Predictions of a model fitted to DFT:

With ML-DFT-PBEsol, we obtain for the Zr₂IrPd (100) surface [P2₁/m, monoclinic] a surface energy of 1.73 J/m². Calculations on the MgZr₃N₄ (101) surface [I4/mmm, tetragonal] with ML-DFT-r2SCAN yield a surface energy of 2.07 J/m². Calculations on the Y₃TaO₄As₂ (310) surface [Cmc2₁, orthorhombic] with ML-DFT-r2SCAN yield a surface energy of 0.97 J/m². Calculations on the (001) surface of C18H20O [P-1] with ML-DFT-r2SCAN yield a surface energy of 0.04 J/m².